# Properties predicted by machine learning for materials that may not exist (not calculations)

1. Si3Ge(210) (P-4m2) [diamond structure (310)] with a ZnAs(010) (Pbca) overlayer: ML-r2SCAN+rVV10 with HSE06 band edges VBM of ZnAs relative to Si3Ge -0.09 eV
2. SnO2(100) (P42/mnm) with an AlP(111)B (F-43m) overlayer: ML-r2SCAN+rVV10 with HSE06 band edges VBM of AlP relative to SnO2 2.43 eV
3. Ba2ZnN2(001) (I4/mmm) with a ScAuSn(110) (F-43m) overlayer: ML-r2SCAN+rVV10 with HSE06 band edges VBM of ScAuSn relative to Ba2ZnN2 0.70 eV
4. F-43m TiPtGe(110) on P42/m La2Pd2O5(100): ML-r2SCAN+rVV10 with HSE06 band edges VBM of TiPtGe relative to La2Pd2O5 1.84 eV
5. GaP(110) (F-43m) with a HfZrO4(001) (P21) [ferroelectric hafnia (100)] overlayer: ML-r2SCAN+rVV10 with HSE06 band edges VBM of HfZrO4 relative to GaP -3.28 eV
6. SrS(100) (Fm-3m) with a BaHBr(001) (P4/nmm) overlayer: ML-r2SCAN+rVV10 with HSE06 band edges VBM of BaHBr relative to SrS -0.55 eV
7. MoTe2(0001) (P63/mmc) with a SrCO3(100) (Pnma) overlayer: ML-r2SCAN+rVV10 with HSE06 band edges VBM of SrCO3 relative to MoTe2 -2.14 eV
8. NbFeSb(110) (F-43m) with a Tb2O2Te(103) (I4/mmm) overlayer: ML-r2SCAN+rVV10 with HSE06 band edges (remark: 4f levels left out) VBM of Tb2O2Te relative to NbFeSb -0.61 eV
9. C2/m As2Te3(001) on F-43m GaAs(110): ML-r2SCAN+rVV10 with HSE06 band edges VBM of As2Te3 relative to GaAs 0.05 eV
10. SiO2(10-10) (P3221) with a NaCl(100) (Fm-3m) overlayer: ML-r2SCAN+rVV10 with HSE06 band edges VBM of NaCl relative to SiO2 0.92 eV
11. Si2N2O(110) (Cmc21) with a Ba2NF(10-14) (R-3m) overlayer: ML-r2SCAN+rVV10 with HSE06 band edges VBM of Ba2NF relative to Si2N2O 2.35 eV
12. CaTe(100) (Fm-3m) with a Cs2GeF6(110) (Fm-3m) overlayer: ML-r2SCAN+rVV10 with HSE06 band edges VBM of Cs2GeF6 relative to CaTe -6.55 eV
13. GaAs(110) (F-43m) with a CdSe(110) (F-43m) overlayer, lattice match 2: ML-r2SCAN+rVV10 with HSE06 band edges VBM of CdSe relative to GaAs -0.97 eV
14. SrMg2As2(10-11) (P-3m1) with a SiO2(100) (P41212) overlayer: ML-r2SCAN+rVV10 with HSE06 band edges VBM of SiO2 relative to SrMg2As2 -3.99 eV
15. InSbS3(001) (Pnma) with a Li2PdO2(001) (Immm) overlayer: ML-r2SCAN+rVV10 with HSE06 band edges VBM of Li2PdO2 relative to InSbS3 0.84 eV
16. ZnTe(100) (F-43m) with a ZnSe(110) (F-43m) overlayer, lattice match 2: ML-r2SCAN+rVV10 with HSE06 band edges VBM of ZnSe relative to ZnTe -0.94 eV